Surrogate-model predictions

ML-estimated HSE06 gives F at a N site beside substitutional Ag on the B sublattice in h-BN a fixed-charge binding energy (q = -1) of 4.99 eV.

estimated HSE06 predicts that a single Si atom replacing Ti paired with Sr substituting for Ti at nearest-neighbour distance in rutile TiO2 has a binding energy (Fermi level at the host's own trapped hole's level) of 0.55 eV.

ML-HSE06 predicts that W on Si's site next to a vacancy of N in Si2N2O (Cmc21) has a binding energy (positive if they attract) (W_Si(-2) + v_N(-1) → W_Si–v_N(-3)) of 1.47 eV.

estimated HSE06 gives the nearest-neighbour configuration of Fe substituting for Al and an extra Cl atom between lattice sites in zinc-blende AlAs (F-43m) a complex binding energy with E_F at mid-gap of 1 eV.

surrogate HSE06 predicts that a Ti atom occupying a Ga site beside In substituting for Ga in zinc-blende GaP has a complex binding energy, In_Ga(0) + Ti_Ga(+1) → In_Ga–Ti_Ga(+1) of 0.07 eV.

surrogate HSE06 predicts that a nearest-neighbor pair of Se in place of one O atom and Sc substituting for Mg in rock-salt MgO has a binding energy for Sc_Mg(+1) + Se_O(+2) → Sc_Mg–Se_O(+3) of -0.87 eV.

ML-predicted HSE06 gives substitutional F on the Se site immediately neighbouring C occupying one Se site in bulk 2H-WSe2 a neutral binding energy of 1.11 eV.

ML-HSE06 predicts that the Ge_In substitutional defect as a nearest neighbour of substitutional As on the In site in bixbyite In2O3 has a reaction energy gain for As_In(0) + Ge_In(+1) → As_In–Ge_In(+1) of 0.17 eV.